Source of all values: a machine-learned model estimating the named method's output, not calculations or measurements. Some random noise has been added.

Estimated r²SCAN | an interface holding C at a coverage of 0.85 ML between silver(001) and rutile-type tin dioxide (101) (remark: not checked against measurements) | impurity-modified work of separation | 0.50 J/m^2
The entry for a layer of nickel(001) on a substrate of hafnium oxide (001) (baddeleyite type) with O impurities at 9.5e14 cm⁻² sandwiched between them (remark: this method failed a lab check: a work of adhesion's change between two substrates) records the estimated r²SCAN+rVV10 relaxed adhesion energy (work per area to split the interface, minimized over which surface keeps the impurity) as about 1.3 J/m^2.
The value we adopt for the estimated r²SCAN bulk-to-interface segregation energy of Sn at a site normally held by Si at the interface between Ti3Pd5 and silicon(110) (remark: an idealized interface) is -0.34 eV.
Estimated HSE06 | the (S_i + Si_Sn) complex in cassiterite (SnO2) | pairing energy (neutral defects, positive if bound) | 1.7 eV
Next is N on O's site next to interstitial Na in MgO (Fm-3m), where estimated HSE06 puts the binding energy of the complex (positive = bound) for neutral pair from neutral constituents at 4.9 eV.
For cobalt(0001) in contact with rock salt-type lithium fluoride (001) across an interface containing S at 6.3 atoms per nm² (remark: this method failed a lab check: a work of adhesion's change between two substrates), the estimated r²SCAN+rVV10 relaxed work of separation is 0.6 J/m^2.
Entry for a vacant silicon site paired with a cobalt atom occupying a germanium lattice site (VSi–CoGe) in zinc-blende SiGe (compositionally ordered alloy): estimated HSE06 pair binding energy (neutral defects, energy released on pairing) = about 1.56 eV.
Estimated r²SCAN+rVV10 puts the relaxed work of separation for gold(001) deposited over Zr at a dose of 1.4e15 cm^-2 on rutile-type iridium oxide (110) (remark: this method has passed no lab check, and failed one on pairs that react) at 4.3 J/m^2.
Q: What is the estimated r²SCAN+rVV10 impurity-modified work of separation for titanium nitride (001) on C40-type tantalum disilicide (10-11) with Al at an areal density of 10.8 nm^-2 trapped beneath the film (remark: this method has passed no lab check, and failed one on pairs that react)? A: 1.4 J/m^2.
If estimated r²SCAN is used for ScZn (relaxed from COD 1527719) on silicon(100) with one Ga atom in place of a host Si atom at the interface (remark: an idealized interface), the resulting bulk-to-interface transfer energy (dopant energy at the best interface site minus that in the semiconductor) is -1.0 eV.
The interfacial segregation energy (energy at the preferred interface site, taking the semiconductor interior as zero) obtained with estimated r²SCAN for Na at an interstitial site where cobalt disilicide meets germanium(110) (remark: an idealized interface) is -0.48 eV.
In estimated r²SCAN, the relaxed adhesion energy (work per area to split the interface, minimized over which surface keeps the impurity) associated with hafnium oxide (-111) (baddeleyite type) covered first with S impurities at 6.9e14 cm⁻² and then with copper(001) (remark: not checked against measurements) is about 0.3 J/m^2.
If estimated HSE06 is used for the Al interstitial trapped by a vacancy whose nearest neighbours include three Se in diamond-cubic germanium (Fd3̄m) (remark: all defects neutral), the resulting interstitial trapping energy is 2.65 eV.
The estimated r²SCAN+rVV10 result for the work of adhesion (energy per area to part the interface into relaxed surfaces, leaving the impurity where the energy is lower) of the interface between rhodium(111) and orthorhombic perovskite-type strontium hafnate (001) containing F at a dose of 7.4e14 cm^-2 (remark: this method failed a lab check: a work of adhesion's change between two substrates) is 2.63 J/m^2.
The estimated HSE06 prediction for the Eb (neutral defects, positive if bound) of a Ta–O defect pair (Ta_i–O_i) in hexagonal lanthanum(III) oxide is 4.2 eV.
If estimated r²SCAN is used for a layer of titanium(0001) on a substrate of orthorhombic perovskite-type lanthanum scandate (010) with 1.3e15 O atoms per square centimetre sandwiched between them (remark: not checked against measurements), the resulting relaxed film-substrate work of separation is 1.93 J/m^2.
If you need the interfacial work of separation for the cobalt(0001)/A-type sesquioxide-type lanthanum oxide (0001) stack with H at 0.43 monolayer coverage between the layers (remark: not checked against measurements), estimated r²SCAN gives 1.0 J/m^2.
Estimated HSE06 binding energy (positive if they attract) (between neutral defects) for the Ba–vacancy pair in diamond-cubic Ge (#227): 2.5 eV.
